Machine-learning estimates, not calculations

face-centered cubic Pt(110)/cubic Nb3Sn(100) junction
functional: ML-r2SCAN+rVV10
work of separation per unit area: 5.96 J/m2

Pm-3m YbPd(111) on P-3m1 Ge2As2Te5(0001)
functional: ML-r2SCAN+rVV10
remark: this method failed a lab check: work of separation
work of separation per unit area: 1.56 J/m2

monoclinic MoO2(100)/orthorhombic RuP2(001) junction
functional: ML-r2SCAN+rVV10
remark: this method failed a lab check: work of separation
work of separation per unit area: 2.17 J/m2

Im-3m Nb(110) on Cmcm Pd3S(001)
functional: ML-r2SCAN+rVV10
work of separation per unit area: 3.84 J/m2

Ta(110) on MoO3(100) (molybdite structure)
functional: ML-r2SCAN+rVV10
remark: this method failed a lab check: a work of adhesion's change between two substrates
interface separation energy: 3.43 J/m2

CuPd(110) on MgSiN2(100) (β-NaFeO2 structure)
functional: ML-r2SCAN+rVV10
remark: this method failed its lab check
interface separation energy: 2.11 J/m2

tetragonal K2MgH4(001)/orthorhombic SiSe2(110) junction
functional: ML-r2SCAN+rVV10
work of separation per unit area: 0.16 J/m2

Pt3Sn(111)/ZrO2-terminated BaZrO3(001)
functional: ML-r2SCAN+rVV10
remark: this method failed a lab check: a work of adhesion's change between two substrates
interface separation energy: 1.14 J/m2

CuPd(110)/La-terminated La2SiO5(010)
functional: ML-r2SCAN+rVV10
remark: this method failed a lab check: a work of adhesion's change between two substrates
interface separation energy: 1.19 J/m2

D0a Cu3Al(021)/CaCu5-type ThIr5(10-10) junction
functional: ML-r2SCAN+rVV10
work of separation per unit area: 4.28 J/m2

scheelite-type CaZnF4(001)/cubic Si(110) junction
functional: ML-r2SCAN+rVV10
work of separation per unit area: 1.18 J/m2

Pnma NiGe(101) on I4/mcm Ta2Ni(110)
functional: ML-r2SCAN+rVV10
work of separation per unit area: 4.38 J/m2

cubic YPt3(100)/cubic YMg(100) junction
functional: ML-r2SCAN+rVV10
work of separation per unit area: 4.51 J/m2

Fm-3m InTe(111) on C2/m NbTe2(20-1)
functional: ML-r2SCAN+rVV10
work of separation per unit area: 0.5 J/m2

P-4m2 InGaAs2(100) [zincblende (110)] on F-43m AlAs(110)
functional: ML-r2SCAN+rVV10
work of separation per unit area: 1.75 J/m2

I4/mcm Ta2Ni(110) on R-3m B13C2(01-12)
functional: ML-r2SCAN+rVV10
work of separation per unit area: 5.61 J/m2

Pm-3m CsPbCl3(100) on I4/mmm SrO2(001)
functional: ML-r2SCAN+rVV10
work of separation per unit area: 0.38 J/m2

delafossite PtCoO2(01-12)/hexagonal BaAgSb(0001) junction
functional: ML-r2SCAN+rVV10
remark: this method failed a lab check: work of separation
work of separation per unit area: 0.84 J/m2

rhombohedral NiCl2(0001)/tetragonal Bi2O2Se(101) junction
functional: ML-r2SCAN+rVV10
work of separation per unit area: 0.29 J/m2

Cr(110)/HfSiO4(100)
functional: ML-r2SCAN+rVV10
remark: this method failed a lab check: a work of adhesion's change between two substrates
interface separation energy: 1.3 J/m2

Os(0001)/Mo-terminated MoB2(0001)
functional: ML-r2SCAN+rVV10
remark: this method has passed no lab check, and failed one on pairs that react
interface separation energy: 5.66 J/m2

Pm-3m HfIr3(100) on Pnma TlAgTe(100)
functional: ML-r2SCAN+rVV10
remark: this method failed a lab check: work of separation
work of separation per unit area: 2.18 J/m2

I4/mmm In(110) on Fm-3m Co2MnSi(110)
functional: ML-r2SCAN+rVV10
work of separation per unit area: 2.2 J/m2

cubic NiMnSb(111)/hexagonal Dy(0001) junction
functional: ML-r2SCAN+rVV10
work of separation per unit area: 2.69 J/m2

I41/a HfGeO4(001) on R-3c Ga2O3(10-11)
functional: ML-r2SCAN+rVV10
work of separation per unit area: 1.93 J/m2

Immm Na2PtO2(001) on P41212 TeO2(101)
functional: ML-r2SCAN+rVV10
work of separation per unit area: 0.98 J/m2

R32 Ni3S2(10-11) on P42/nmc HfO2(100)
functional: ML-r2SCAN+rVV10
remark: this method failed a lab check: work of separation
work of separation per unit area: 0.78 J/m2

cubic antiperovskite Sr3BiN(110)/monoclinic As2Se3(010) junction
functional: ML-r2SCAN+rVV10
work of separation per unit area: 0.91 J/m2

rhombohedral KBrO3(11-20)/orthorhombic Ca2Sn(001) junction
functional: ML-r2SCAN+rVV10
work of separation per unit area: 1.2 J/m2

tetragonal CuInSe2(101)/tetragonal CuAlSe2(101) junction
functional: ML-r2SCAN+rVV10
work of separation per unit area: 0.94 J/m2

orthorhombic IrGe(011)/α-W(110) junction
functional: ML-r2SCAN+rVV10
work of separation per unit area: 4.16 J/m2

cubic ZrRu(100)/cubic ZrC(100) junction
functional: ML-r2SCAN+rVV10
work of separation per unit area: 4.66 J/m2